Surrogate-model predictions

Fm-3m PaAs(100) on Fm-3m Ag(111)
functional: ML-r²SCAN+rVV10
W_sep: 1.7 J m⁻²

P63/mmc VP(10-10) on Pmn21 WTe2(001)
functional: ML-r²SCAN+rVV10
W_sep: 0.4 J m⁻²

Pb (100) (Fm3̄m)/Y₃Ge₅ (001) (Fdd2) stack
functional: ML-r²SCAN+rVV10
W_sep: 1 J m⁻²

F-43m SiGe(110) on I4/mmm K2HgO2(001)
functional: ML-r²SCAN+rVV10
W_sep: 0.3 J m⁻²

Nb₂B₃ (010) (Cmcm)/TaB (010) (Cmcm) stack
functional: ML-r²SCAN+rVV10
W_sep: 7.5 J m⁻²

Cu (110) (Fm3̄m)/Te (101̄0) (P3₁21) stack
functional: ML-r²SCAN+rVV10
remark: this method failed a lab check: work of separation
W_sep: 1.8 J m⁻²

R-3m Ba3As2O8(0001) on R-3c AlF3(0001)
functional: ML-r²SCAN+rVV10
W_sep: 0.3 J m⁻²

Ni (110) (Fm3̄m)/CoGa (110) (Pm3̄m) stack
functional: ML-r²SCAN+rVV10
W_sep: 3.8 J m⁻²

GeO₂ (011̄1) (P3₁21)/CaWO₄ (112) (I4₁/a) stack
functional: ML-r²SCAN+rVV10
W_sep: 1.2 J m⁻²

P-6m2 MoC(11-20) on F-43m AlP(111)A
functional: ML-r²SCAN+rVV10
remark: this method failed a lab check: work of separation
W_sep: 2.2 J m⁻²

WC (101̄1) (P6̄m2)/Au (100) (Fm3̄m) stack
functional: ML-r²SCAN+rVV10
W_sep: 3.4 J m⁻²

Mg₂SiO₄ (100) (Pnma)/CdAs₂ (110) (I4₁22) stack
functional: ML-r²SCAN+rVV10
W_sep: 1 J m⁻²

PtF₄ (100) (Fdd2)/TeO₃ (0001) (R3̄c) stack
functional: ML-r²SCAN+rVV10
W_sep: 1.1 J m⁻²

P-6m2 TaN(10-11) on P6/mmm VB2(10-11)
functional: ML-r²SCAN+rVV10
W_sep: 5.9 J m⁻²

Fm-3m Co2MnSn(100) on C2/m CuAl(001)
functional: ML-r²SCAN+rVV10
W_sep: 4 J m⁻²

Fm-3m Au(110) on Fm-3m KH(110)
functional: ML-r²SCAN+rVV10
remark: this method failed a lab check: work of separation
W_sep: 1.4 J m⁻²

Pm-3m LaZn(110) on P4/mmm MnPd(110)
functional: ML-r²SCAN+rVV10
W_sep: 2.7 J m⁻²

Fm-3m Au(110) on R-3m B(11-20)
functional: ML-r²SCAN+rVV10
remark: this method failed a lab check: work of separation
W_sep: 2.7 J m⁻²

TiSi₂ (010) (Fddd)/Bi₂Se₃ (0001) (R3̄m) stack
functional: ML-r²SCAN+rVV10
remark: this method failed a lab check: work of separation
W_sep: 0.7 J m⁻²

Ag₂BaS₂ (0001) (P3̄m1)/B (101̄1) (R3̄m) stack
functional: ML-r²SCAN+rVV10
W_sep: 1.7 J m⁻²

BeS (100) (F4̄3m)/SnSe (010) (Cmcm) stack
functional: ML-r²SCAN+rVV10
W_sep: 0.5 J m⁻²

PtCoO₂ (011̄2) (R3̄m)/ScPtSb (110) (F4̄3m) stack
functional: ML-r²SCAN+rVV10
remark: this method failed a lab check: work of separation
W_sep: 2.8 J m⁻²

P4/mmm NbIr(110) on F-43m ErAuSn(110)
functional: ML-r²SCAN+rVV10
remark: this method failed a lab check: work of separation
W_sep: 3.3 J m⁻²

Rh (001) on top of WB (110) (α-MoB type)
functional: ML-r²SCAN+rVV10
remark: this method has passed no lab check, and failed one on pairs that react
W_sep: 4.9 J m⁻²

Fd-3m Ca2Ta2O7(110) on Pm-3m LaAlO3(110)
functional: ML-r²SCAN+rVV10
W_sep: 1.1 J m⁻²

Mo₃B₂ (100) (P4/mbm)/Li₂Se (110) (Fm3̄m) stack
functional: ML-r²SCAN+rVV10
remark: this method failed a lab check: work of separation
W_sep: 1.7 J m⁻²

Ni(111) on Ti2N(101) (anti-rutile structure)
functional: ML-r²SCAN+rVV10
remark: this method has passed no lab check, and failed one on pairs that react
W_sep: 3.6 J m⁻²

FeP₂ (010) (Pnnm)/AlF₃ (112̄0) (R3̄c) stack
functional: ML-r²SCAN+rVV10
W_sep: 0.5 J m⁻²

LiZn (111) (Fd3̄m)/CaAgAs (101̄0) (P6̄2m) stack
functional: ML-r²SCAN+rVV10
remark: this method failed a lab check: work of separation
W_sep: 2 J m⁻²

I-43d Sc4C3(110) on Cmcm Gd3NbO7(100)
functional: ML-r²SCAN+rVV10
W_sep: 3.3 J m⁻²

In(101) on N-ended Ta2N(0001) (ε-Fe2N structure)
functional: ML-r²SCAN+rVV10
remark: this method has passed no lab check, and failed one on pairs that react
W_sep: 1.1 J m⁻²

Hf₃AlN (001) (Cmcm)/Pd₃Sn (100) (Pm3̄m) stack
functional: ML-r²SCAN+rVV10
W_sep: 4.6 J m⁻²